Estimates, from a fitted model

Columns: ML-estimated energy gap [eV]; ML-estimated Debye temperature Θ_D [K]
Eu$_{0.06}$Ba$_{0.94}$Fe$_{2}$As$_{2}$: 0.29 288
Ba$_{3}$AgSn$_{2}$O$_{6}$: 2.50 257
ZnSc$_{2}$S$_{1.7}$Se$_{2.3}$: 1.61 295
YPdBi$_{0.9}$Sb$_{0.1}$: 0.09 239
CsIn7Te11: 1.23 145
NaInSiS$_{4}$: 3.34 233
Sr$_{5}$ZnAg$_{3}$B$_{9}$S$_{21}$: 2.96 279
GdTiAsO$_{6}$: 3.70 479